Formula	Functional	Valence offset (film less substrate) [eV]
tetragonal Sr2TiO4(001) deposited on α-B6O(0001)	ML-r2SCAN+rVV10 with HSE06 band edges	-0.7